Estimated by a model fitted to DFT

{"compound": "wurtzite GaN", "system": "Ag on Ga's site next to N on Ga's site", "method": "ML-estimated HSE06", "association energy for Ag_Ga(-2) + N_Ga(+1) → Ag_Ga–N_Ga(-1) [eV]": 1.64}
{"compound": "diamond (C)", "system": "Be_C-Be_C complex", "method": "ML-HSE06", "remark": "shallow levels aren't counted", "0/-1 thermodynamic level (from VBM) [eV]": 1.9}
{"compound": "3C-SiC", "system": "In_C with a neighbouring V_C with charge -2", "method": "ML-estimated r2SCAN", "hopping barrier for long-range diffusion [eV]": 5.11}
{"compound": "bulk hexagonal BN", "system": "K_i interstitial beside an oxygen atom occupying a nitrogen site", "method": "estimated HSE06", "binding energy (Fermi level at the valence band's top) [eV]": -1.56}
{"compound": "crystalline InGaZnO4, with Ga and Zn ordered in rows", "system": "Cd on In's site next to F on O's site", "method": "estimated HSE06", "neutral binding energy [eV]": 3.01}
{"compound": "β-Si3N4", "system": "In substituting for Si directly beside Zn at a site normally held by Si", "method": "surrogate HSE06", "binding energy of the complex formed via In_Si(0) + Zn_Si(0) → In_Si–Zn_Si(0) [eV]": 0.54}
{"compound": "θ-Al2O3", "system": "P on Al's site next to P on O's site", "method": "surrogate HSE06", "binding energy in the neutral charge state [eV]": 3.02}
{"compound": "beta-Ga2O3", "space_group": "C2/m", "system": "complex of carbon replacing a gallium atom and a sodium atom at an interstitial site", "method": "surrogate HSE06", "binding energy with pair and constituents neutral [eV]": 0.87}
{"compound": "monoclinic HfO2", "space_group": "P21/c", "system": "extra Li atom between lattice sites in the first coordination shell of Si at a site normally held by O", "method": "estimated HSE06", "reaction energy gain for Si_O(+6) + Li_i(+1) → Si_O–Li_i(+7) [eV]": -0.93}
{"compound": "hafnon (HfSiO4)", "system": "Y_Hf substitutional defect immediately neighbouring W at a site normally held by Si", "method": "surrogate HSE06", "binding energy (Fermi level at the valence band's top) [eV]": 0.42}
{"compound": "zinc-blende ZnSe", "system": "interstitial O as a nearest neighbour of the Cu-on-Zn substitution", "method": "ML-HSE06", "remark": "shallow levels aren't counted", "0/-1 thermodynamic level (from VBM) [eV]": 0.69}
{"compound": "fluorite CeO2", "system": "complex of scandium in place of one cerium atom and a fluorine interstitial", "method": "estimated HSE06", "defect-pair binding energy for Sc_Ce(-1) + F_i(-1) → Sc_Ce–F_i(-2) [eV]": 0.32}
{"compound": "α-quartz SiO2", "system": "Sc substituting for Si paired with the S-on-O substitution at nearest-neighbour distance", "method": "ML-predicted HSE06", "binding energy (positive if they attract) (S_O(+1) + Sc_Si(-1) → S_O–Sc_Si(0)) [eV]": 2.05}
{"compound": "bixbyite Sc2O3", "system": "Sn_int carrying total charge +4", "method": "surrogate r2SCAN", "activation energy for migration [eV]": 2.16}
{"compound": "LaAlO3", "space_group": "R-3c", "system": "Mo migration by the interstitial mechanism, rhombohedral, charge +2", "method": "ML-predicted r2SCAN", "energy barrier for diffusion (excluding formation) [eV]": 1.6}
{"compound": "sinoite (Si2N2O)", "system": "Zn_Si-Fe_i complex", "method": "surrogate HSE06", "remark": "shallow levels aren't counted", "thermodynamic charge transition level (-1/-2) from the valence band [eV]": 5.27}